Estimates for ideal, clean interfaces

ML-predicted r2SCAN+rVV10 predicts that monoclinic SrBi<sub>2</sub>O<sub>4</sub> (100)/cubic SnTe (110) has a work of separation W<sub>sep</sub> of 0.4 J/m2.

ML-predicted r2SCAN+rVV10 predicts that Fm-3m InTe(100) on Fm-3m Cu(111) has a work of separation W<sub>sep</sub> of 1.5 J/m2.

ML-predicted r2SCAN+rVV10 gives a ferroelectric orthorhombic HfO2(100)/cubic K2PtCl6(100) stack a work of separation W<sub>sep</sub> of 0.3 J/m2.

ML-predicted r2SCAN+rVV10 gives orthorhombic CuTe (001)/cubic V<sub>3</sub>Si (111) a work of separation W<sub>sep</sub> of 2.4 J/m2.

ML-predicted r2SCAN+rVV10 predicts that orthorhombic Ti<sub>3</sub>B<sub>4</sub> (001)/cubic La<sub>2</sub>O<sub>3</sub> (110) (remark: this method failed a lab check: work of separation) has a work of separation W<sub>sep</sub> of 1.3 J/m2.

ML-predicted r2SCAN+rVV10 gives hexagonal WC (11-20)/rhombohedral Ni<sub>3</sub>C (01-12) a work of separation W<sub>sep</sub> of 4.6 J/m2.

ML-predicted r2SCAN+rVV10 gives F-43m InAs(110) on P42/mnm MgH2(110) a work of separation W<sub>sep</sub> of 0.4 J/m2.

ML-predicted r2SCAN+rVV10 predicts that cubic Ni<sub>3</sub>Si (100)/hexagonal TaSi<sub>2</sub> (10-10) has a work of separation W<sub>sep</sub> of 4.8 J/m2.

ML-predicted r2SCAN+rVV10 predicts that tetragonal W<sub>2</sub>B (001)/cubic Rh (110) has a work of separation W<sub>sep</sub> of 5.9 J/m2.

ML-predicted r2SCAN+rVV10 predicts that Pm-3m YB6(110) on R-3m SrZrN2(10-14) (remark: this method failed a lab check: work of separation) has a work of separation W<sub>sep</sub> of 1.8 J/m2.

ML-predicted r2SCAN+rVV10 predicts that orthorhombic Ca<sub>2</sub>SiO<sub>4</sub> (100)/cubic LiCl (100) has a work of separation W<sub>sep</sub> of 0.8 J/m2.

ML-predicted r2SCAN+rVV10 gives tetragonal TaMoN (001)/cubic GdSb (100) a work of separation W<sub>sep</sub> of 1.9 J/m2.

ML-predicted r2SCAN+rVV10 gives the interface between Al<sub>3</sub>Sc (111) and LaScO<sub>3</sub> (100) (remark: this method failed a lab check: a work of adhesion's change between two substrates) a work of separation W<sub>sep</sub> of 1.3 J/m2.

ML-predicted r2SCAN+rVV10 predicts that tetragonal Nb<sub>5</sub>Se<sub>4</sub> (110)/orthorhombic LiB<sub>3</sub>O<sub>5</sub> (100) (remark: this method failed a lab check: work of separation) has a work of separation W<sub>sep</sub> of 0.8 J/m2.

ML-predicted r2SCAN+rVV10 predicts that tetragonal BaZrN<sub>2</sub> (001)/tetragonal NaMgAs (001) has a work of separation W<sub>sep</sub> of 1.2 J/m2.

ML-predicted r2SCAN+rVV10 predicts that Fddd Ag2SeO4(001) on P-3m1 Ba5Nb4O15(0001) has a work of separation W<sub>sep</sub> of 0.7 J/m2.

ML-predicted r2SCAN+rVV10 gives hexagonal AgAlO<sub>2</sub> (10-10)/cubic BaSnO<sub>3</sub> (110) a work of separation W<sub>sep</sub> of 1 J/m2.

ML-predicted r2SCAN+rVV10 predicts that cubic Nb<sub>3</sub>Sn (100)/orthorhombic Sb<sub>2</sub>S<sub>3</sub> (100) (remark: this method failed a lab check: work of separation) has a work of separation W<sub>sep</sub> of 2.6 J/m2.

ML-predicted r2SCAN+rVV10 gives P42/mnm IrO2(110) on P4/mmm MnAl(001) a work of separation W<sub>sep</sub> of 4.3 J/m2.

ML-predicted r2SCAN+rVV10 gives hexagonal AlB<sub>2</sub> (0001)/monoclinic ScNbO<sub>4</sub> (110) (remark: this method failed a lab check: work of separation) a work of separation W<sub>sep</sub> of 1.1 J/m2.

ML-predicted r2SCAN+rVV10 gives the interface between Li (110) and CoSi (001) (remark: this method has passed no lab check, and failed one on pairs that react) a work of separation W<sub>sep</sub> of 2.3 J/m2.

ML-predicted r2SCAN+rVV10 gives hexagonal Mg (0001)/cubic YAg (111) a work of separation W<sub>sep</sub> of 1.8 J/m2.

ML-predicted r2SCAN+rVV10 predicts that orthorhombic Cu<sub>2</sub>GeTe<sub>3</sub> (010)/cubic Au (110) has a work of separation W<sub>sep</sub> of 1.1 J/m2.

ML-predicted r2SCAN+rVV10 predicts that tetragonal MoO<sub>2</sub> (101)/hexagonal NbN (10-10) has a work of separation W<sub>sep</sub> of 2.2 J/m2.

ML-predicted r2SCAN+rVV10 gives hexagonal Zr (10-11)/cubic Nb<sub>3</sub>Sn (111) a work of separation W<sub>sep</sub> of 3.6 J/m2.

ML-predicted r2SCAN+rVV10 predicts that rhombohedral Ge<sub>4</sub>As<sub>2</sub>Te<sub>7</sub> (0001)/rhombohedral InSe (0001) has a work of separation W<sub>sep</sub> of 0.3 J/m2.

ML-predicted r2SCAN+rVV10 predicts that rhombohedral AlF<sub>3</sub> (10-11)/cubic K<sub>2</sub>Te (111) has a work of separation W<sub>sep</sub> of 0.3 J/m2.

ML-predicted r2SCAN+rVV10 predicts that orthorhombic TaB (001)/hexagonal ScB<sub>2</sub> (10-11) has a work of separation W<sub>sep</sub> of 6.7 J/m2.

ML-predicted r2SCAN+rVV10 predicts that Im-3m Fe(110) on Pm-3m SrTiO3(110) (remark: this method failed a lab check: work of separation) has a work of separation W<sub>sep</sub> of 1.6 J/m2.

ML-predicted r2SCAN+rVV10 gives cubic Pd<sub>3</sub>Sn (110)/tetragonal Mo<sub>2</sub>B (001) a work of separation W<sub>sep</sub> of 4 J/m2.

ML-predicted r2SCAN+rVV10 gives tetragonal V<sub>3</sub>B<sub>2</sub> (100)/cubic CsCl (110) (remark: this method failed a lab check: work of separation) a work of separation W<sub>sep</sub> of 1.1 J/m2.

ML-predicted r2SCAN+rVV10 gives Pm-3m SrTl(110) on Fm-3m Rh(111) a work of separation W<sub>sep</sub> of 2.8 J/m2.